Within ML-r2SCAN+rVV10 with HSE06 band edges, CaSe(100) (Fm-3m) deposited on KPrO2(10-14) (R-3m) (remark: 4f levels left out) is found to have a valence band lineup (film measured from the substrate) of 1.31 eV.

Within ML-r2SCAN+rVV10 with HSE06 band edges, PbI2(0001) (P63mc) [4H polytype] deposited on GaAs(110) (F-43m) is found to have a valence band lineup (film measured from the substrate) of -1.48 eV.

ZnS(110) (F-43m) deposited on Ba2ZnSb2(110) (Ibam) was studied in ML-r2SCAN+rVV10 with HSE06 band edges, where its valence band lineup (film measured from the substrate) equals -2.42 eV.

Within ML-r2SCAN+rVV10 with HSE06 band edges, ZrSiO4(110) (I41/amd) deposited on AgAlTe2(103) (I-42d) is found to have a valence band lineup (film measured from the substrate) of -4.16 eV.

Pnna SnWO4(010) on P21/m HfSe3(001) was studied in ML-r2SCAN+rVV10 with HSE06 band edges, where its valence band lineup (film measured from the substrate) equals -0.04 eV.

SrMg2N2(0001) (P-3m1) deposited on Ba2HfS4(001) (I4/mmm) was studied in ML-r2SCAN+rVV10 with HSE06 band edges, where its valence band lineup (film measured from the substrate) equals 1.08 eV.

Within ML-r2SCAN+rVV10 with HSE06 band edges, F-43m DyNiSb(110) on Pm-3m SrTiO3(100) (remark: 4f levels left out) is found to have a valence band lineup (film measured from the substrate) of 3.20 eV.

Ba2HfS4(110) (I4/mmm) deposited on Sr4As2O(101) (I4/mmm), coincidence cell 2 was studied in ML-r2SCAN+rVV10 with HSE06 band edges, where its valence band lineup (film measured from the substrate) equals -1.58 eV.